Crystal & Space group & Case & Functional & Adsorption energy of H by HSE06 [eV] \\
\hline
Ra2MoO5 & Pnma & (210) surface & an ML model of the study of adsorption in HSE06 (starting from r2SCAN's structures) & -0.31 \\